Surrogate-model predictions

| compound | functional | remark | result |
|---|---|---|---|
| P4/nmm LaOBr(001) on Fm-3m SrO(100) | ML-estimated r2SCAN+rVV10 | - | work of interfacial separation 0.28 J m⁻² |
| cubic HoTl(100)/cubic Cu$_3$Au(100) interface | ML-estimated r2SCAN+rVV10 | - | work of interfacial separation 3.2 J m⁻² |
| P6/mmm YGa2(10-11) on P6/mmm YSi2(10-11) | ML-estimated r2SCAN+rVV10 | - | work of interfacial separation 2.18 J m⁻² |
| tetragonal TaP(101)/orthorhombic FeSe$_2$(101) interface | ML-estimated r2SCAN+rVV10 | this method failed a lab check: work of separation | work of interfacial separation 1.52 J m⁻² |
| tetragonal TaO$_2$(100)/rhombohedral GaF$_3$(0001) interface | ML-estimated r2SCAN+rVV10 | this method failed a lab check: work of separation | work of interfacial separation 1.61 J m⁻² |
| Pb(111)/monazite-type LaPO$_4$(001) interface | ML-estimated r2SCAN+rVV10 | this method failed a lab check: a work of adhesion's change between two substrates | work of separation (WoS) 0.4 J m⁻² |
| hexagonal Mo$_2$GaC(0001)/cubic Laves phase YPt$_2$(111) interface | ML-estimated r2SCAN+rVV10 | - | work of interfacial separation 4.52 J m⁻² |
| I-42d MgSiAs2(101) on I-4 Cu2ZnGeTe4(001) | ML-estimated r2SCAN+rVV10 | - | work of interfacial separation 1.09 J m⁻² |
| cubic LaZn(100)/orthorhombic Ca$_2$Sn(001) interface | ML-estimated r2SCAN+rVV10 | this method failed a lab check: work of separation | work of interfacial separation 1.43 J m⁻² |
| bcc Nb(110)/L12 VIr$_3$(111) interface | ML-estimated r2SCAN+rVV10 | - | work of interfacial separation 5.42 J m⁻² |
| CsCl-type YbIn(111)/trigonal CaMg$_2$Sb$_2$(10$\bar{1}$1) interface | ML-estimated r2SCAN+rVV10 | this method failed a lab check: work of separation | work of interfacial separation 1.03 J m⁻² |
| hexagonal Sm(0001)/cubic NbC(100) interface | ML-estimated r2SCAN+rVV10 | - | work of interfacial separation 2.65 J m⁻² |